Learned estimates of DFT results for known or invented materials (not first-principles results):

1. monoclinic Br5 Cs1 Na1 Sc1 (space group C2/c): ML-r2SCAN+rVV10 shifted to the HSE06 gap ideal solar cell efficiency for a 0.5 μm thick absorber with direct absorption only 0.0 %
2. Co20Ga3B6 (space group Fm-3m): ML-r²SCAN phonon band centre 273 cm-1
3. monoclinic O7 Sn1 Ti1 W1 (space group P2_1/c): ML-r2SCAN+SOC linear spin-splitting coefficient for holes 0.0000 eV Å
4. orthorhombic As1 Ca2 Mg1 P1 (space group Cmc2_1): ML-r2SCAN+rVV10 and r2SCAN m*_pol (electron) 0.48 m0
5. tetragonal F5 Lu1 Zn1 (space group P4/mmm): ML-r2SCAN+U vibrational free energy F_vib at T = 100 K 42.8 meV atom⁻¹
6. tetragonal Pt1 S4 Sc2 (space group P4/ncc): ML-r2SCAN+rVV10 shifted to the HSE06 gap ideal solar cell efficiency for a 0.5 μm thick absorber with direct absorption only 19.5 %
7. monoclinic Au1 Zn13 (space group C2/m): ML-r²SCAN reflectivity (550 nm) 78.9 %
8. Pd3Bi2Tl (space group Cmc21), neutral Bi vacancy: ML-r²SCAN change in total cell magnetization due to one vacancy 0.002 Bohr magnetons